{"compound": "Cs6BiRhCl12", "space_group": "P42/m", "method": "ML-HSE06", "estimated band gap with spin-orbit coupling [eV]": 3.2}
{"compound": "RbAs4F13", "space_group": "I4/m", "method": "ML-r2SCAN+rVV10", "estimated band gap with spin-orbit coupling [eV]": 5.7}